# Estimates from a network trained on simulations for materials that may not exist (not simulated directly)

We ran an ML model of a dielectric-dependent hybrid + SOC on the β-Ga1.75Al0.25O3/β-Ga1.5In0.5O3 heterojunction, (001) orientation, at the in-plane lattice constant of β-Ga2O3 (remark: this method failed a lab check) and found that its hole barrier from the first layer into the second is -0.12 eV.

We ran ML-HSE on Ag2BaTe2 (space group P-1) and found that its electronic permittivity is 7.87.